Surrogate-model predictions

Be(0001) on a trigonal La$_{2}$O$_{3}$(0001) substrate was studied in estimated r2SCAN+rVV10 (remark: this method failed a lab check: work of separation), where its separation work equals 1.36 J/m².
Within estimated r2SCAN+rVV10, P4/mmm TaRu(101) on F-43m CdSe(100) (remark: this method failed a lab check: work of separation) is found to have a separation work of 2.17 J/m².
Within estimated r2SCAN+rVV10, RuO$_{2}$(100) on a Fe$_{4}$N(110) substrate is found to have a separation work of 3.64 J/m².
Pca21 HfO2(100) on P-3m1 Ge2As2Te5(0001) was studied in estimated r2SCAN+rVV10, where its separation work equals 0.43 J/m².
I4/mcm CuAl2(101) on R-3m Bi2Te3(0001) was studied in estimated r2SCAN+rVV10 (remark: this method failed a lab check: work of separation), where its separation work equals 0.62 J/m².
Within estimated r2SCAN+rVV10, Cmcm YGe3(001) on Pmmn Ag3Sn(100) is found to have a separation work of 1.44 J/m².
Within estimated r2SCAN+rVV10, I4/mcm Co2B(101) on Pm-3m ScPd3(100) is found to have a separation work of 3.94 J/m².
P63/mmc Ta2GaC(0001) on P4/mmm NbRu(111) was studied in estimated r2SCAN+rVV10, where its separation work equals 5.18 J/m².
I4/mmm NbPd3(001) on Pnma CuSbS2(001) was studied in estimated r2SCAN+rVV10 (remark: this method failed a lab check: work of separation), where its separation work equals 2.36 J/m².
Zr$_{5}$Ge$_{3}$(10$\bar{1}$0) on an AgScO$_{2}$(0001) substrate was studied in estimated r2SCAN+rVV10 (remark: this method failed a lab check: work of separation), where its separation work equals 2.81 J/m².
Cmc21 BaMgF4(010) on Fm-3m CsF(100) was studied in estimated r2SCAN+rVV10, where its separation work equals 0.47 J/m².
Nb$_{5}$Ge$_{3}$(211) on a NbSb$_{2}$(20$\bar{1}$) substrate was studied in estimated r2SCAN+rVV10, where its separation work equals 2.43 J/m².